Output of a DFT surrogate for real and hypothetical materials (not simulated directly).

Within ML-r²SCAN, K2Cd3(P2O7)2 (P-1, triclinic) is found to have a static dielectric constant of 7.8.
Within ML-r²SCAN, GeTa2O7 (Pnna, orthorhombic) is found to have a static dielectric constant of 28.3.
Bi2CuAlO6 (R3, rhombohedral) was studied in ML-r²SCAN+U, with HSE06's ε∞, where its static dielectric constant equals 41.0.
Within ML-r²SCAN and r²SCAN+rVV10, Ga2SiS (I-42d, tetragonal) is found to have a static dielectric constant of 13.6.
Within ML-r²SCANh, ordered Sn0.5Ge0.5Te (Pmc21, orthorhombic) is found to have a static dielectric constant of 31.5.
Within ML-r²SCAN+U and HSE06, Zn2FeRh3O8 (R-3m, rhombohedral) is found to have a static dielectric constant of 11.3.
KBi(CO3)2 (P21, monoclinic) was studied in ML-r²SCAN, where its static dielectric constant equals 11.6.
Within ML-r²SCAN and r²SCAN+rVV10, wurtz-kesterite Li2ZnSnSe4 is found to have a static dielectric constant of 8.0.